| crystal | symmetry | case | functional | remark | result |
|---|---|---|---|---|---|
| Rb2S2 | P-62m | F on S's site, in the growth that favours it most | ML-r2SCAN+rVV10 with HSE06 band edges | further charges may be stable | formation energy with Fermi level in mid gap 0.86 eV |
| silver mercury sulfide (Ag2HgS2) | P21/c, #14 | H_i defect | an ML model of the study of a defect (r2SCAN, against HSE06's band edges) | further charges may be stable | defect's formation energy in mid-gap, under the growth that favours it 0.93 eV |